Neural-network predictions for known or invented materials (not simulated directly).

crystal & functional & remark & estimated Tauc bandgap E_g [eV] \\
\hline
amorphous Ta70Ba18Si12 oxide & ML-r²SCAN with HSE06's shift & a learned potential made the glass; this method failed a lab check & 4.81 \\
a-Hf0.46Ba0.46Ti0.08O1.54 & ML-r²SCAN with HSE06's shift & a learned potential made the glass; this method failed a lab check & 4.90 \\
a-B0.72Ge0.15Ti0.13O1.64 & ML-r²SCAN with HSE06's shift & a learned potential made the glass; this method failed a lab check & 5.00 \\
a-In9Se28Te63 & ML-r²SCAN with HSE06's shift & a learned potential made the glass; this method failed a lab check & 0.64 \\